Machine-learning estimates, not calculations

A Co atom at an interstitial site beside Te substituting for O in corundum (Al2O3) was studied in estimated HSE06 (remark: shallow levels aren't counted), where its thermodynamic +5/+4 level above the valence band equals 0.47 eV.

Cd on Ga's site next to Y on Ga's site in hexagonal GaN was studied in surrogate HSE06 (remark: shallow levels aren't counted), where its +1/0 charge-state transition energy above the VBM equals 0.01 eV.

A nearest-neighbor pair of a Fe interstitial and a Bi atom occupying a Si site in diamond cubic Si (Fd-3m) was studied in ML-predicted HSE06 (remark: shallow levels aren't counted), where its ε(+1/0) − E_V equals 1.05 eV.

The vanadium interstitial complexed with the C self-interstitial in 3C-silicon carbide (F$\bar{4}$3m, no. 216) was studied in ML-estimated HSE06 (remark: shallow levels aren't counted), where its transition level above valence band (+1/0) equals 1.77 eV.